Estimated by a model fitted to DFT

estimated DFT-HSE06 run on wurtzite BeO [P63mc], B on Be's site next to C on O's site finished: binding energy (positive if they attract) (B_Be(-1) + C_O(-2) → B_Be–C_O(-3)) = 0.44 eV